Estimated by a model fitted to DFT

4H-SiC [P63mc], Br on Si's site next to N on Si's site by surrogate HSE (remark: shallow levels aren't counted) => E_c − ε(+4/+3) 3.08 eV
α-Al2O3 [R-3c], Mg on Al's site next to interstitial Fe by estimated HSE (remark: shallow levels aren't counted) => E_c − ε(+1/0) 4.51 eV
ferroelectric orthorhombic hafnium dioxide, F_{O}-K_{Hf} complex by surrogate HSE (remark: shallow levels aren't counted) => E_c − ε(0/-2) 4.52 eV
wurtzite aluminium nitride [P6_3mc, hexagonal], Ti_{Al}-Be_{i} complex by ML-estimated HSE (remark: shallow levels aren't counted) => E_c − ε(+1/0) 1.55 eV